Machine-learning estimates, not calculations

surrogate r²SCAN+rVV10 gives hexagonal WC (101̄0) with a fcc Co (111) overlayer a work of separation of 4.9 J/m². surrogate r²SCAN+rVV10 predicts that tetragonal Ti₅Si₄ (001) with a C40 TaGe₂ (101̄0) overlayer has a work of separation of 3.5 J/m². surrogate r²SCAN+rVV10 gives Bi (0001) in contact with Ti-ended Mn5Si3-type Ti₅Si₃ (101̄1) (remark: this method has passed no lab check, and failed one on pairs that react) a work of separation of 1.7 J/m². surrogate r²SCAN+rVV10 predicts that fcc Ni (111) with a hexagonal VB₂ (101̄1) overlayer has a work of separation of 4.1 J/m². surrogate r²SCAN+rVV10 gives hexagonal WSe₂ (0001) with a cubic LuRh₂ (111) overlayer (remark: this method failed a lab check: work of separation) a work of separation of 1.1 J/m². surrogate r²SCAN+rVV10 predicts that Immm Ti3B4(001) on P3221 SiO2(10-10) (remark: this method failed a lab check: work of separation) has a work of separation of 3.4 J/m². surrogate r²SCAN+rVV10 predicts that Pm-3m FeCo(110) on I4mm BaSrTi2O6(100) [perovskite (110)] (remark: this method failed a lab check: work of separation) has a work of separation of 1.5 J/m². surrogate r²SCAN+rVV10 gives B2 PrMg (110) with a hexagonal Ru (101̄0) overlayer a work of separation of 3.8 J/m². surrogate r²SCAN+rVV10 gives P213 PdGa(110) on Pbcn V2C(010) a work of separation of 3.6 J/m². surrogate r²SCAN+rVV10 gives Im-3m Ta(110) on P4/mbm Mo3B2(100) a work of separation of 5.6 J/m². surrogate r²SCAN+rVV10 gives rock-salt TbAs (100) with a fcc Au (100) overlayer a work of separation of 1.7 J/m². surrogate r²SCAN+rVV10 gives cubic Ge (100) with a B2 ErMg (110) overlayer (remark: this method failed a lab check: work of separation) a work of separation of 2.4 J/m².